Be<sub>11</sub>O<sub>2</sub>(AsO<sub>4</sub>)<sub>6</sub> in P-1; ML-r2SCAN+U; shear modulus 57 GPa
C11H9CdN7O4 in P-1; ML-r2SCAN+rVV10; shear modulus 6.9 GPa
Na<sub>2</sub>Ba<sub>3</sub>(SiN<sub>2</sub>)<sub>4</sub> in P2<sub>1</sub>/c; ML-r2SCAN+rVV10; shear modulus 54 GPa
magnesium gold arsenide MgAu<sub>5</sub>As in P2/c; ML-r2SCAN+rVV10; shear modulus 23.4 GPa
intermetallic Ti<sub>6</sub>Sn<sub>5</sub> in Ibam; ML-DFT (r2SCAN); shear modulus 64 GPa
LaGaSiAu<sub>2</sub> in P3c1; ML-DFT (r2SCAN); shear modulus 39.9 GPa
intermetallic Sc<sub>4</sub>RuAl in F-43m; ML-DFT (r2SCAN); shear modulus 35.6 GPa
europium titanium telluride Eu<sub>2</sub>Ti<sub>5</sub>Te<sub>13</sub> in R-3m; ML-r2SCAN+rVV10; shear modulus 14.1 GPa
MgCd3Te4 in P-43m; ML-DFT (r2SCAN); shear modulus 13.7 GPa
AgSbOSe in P4/nmm; ML-DFT (r2SCAN); shear modulus 29.8 GPa
Sr4Pd in Cmcm; ML-r2SCAN+rVV10; shear modulus 9.3 GPa
Hg2Sb3Cl in C2/c; ML-DFT (r2SCAN); shear modulus 13.3 GPa
sodium hexafluoroplatinate (Na<sub>2</sub>PtF<sub>6</sub>) in P4<sub>2</sub>/mnm; ML-DFT (r2SCAN); shear modulus 14.9 GPa
LaY9Sc2 in P4/mmm; ML-DFT (r2SCAN); shear modulus 23.9 GPa
niobium germanide Nb<sub>5</sub>Ge<sub>4</sub> in P2<sub>1</sub>/c; ML-DFT (r2SCAN); shear modulus 79 GPa
intermetallic Mg<sub>2</sub>Rh<sub>9</sub>Zn in P4/mmm; ML-DFT (r2SCAN); shear modulus 87 GPa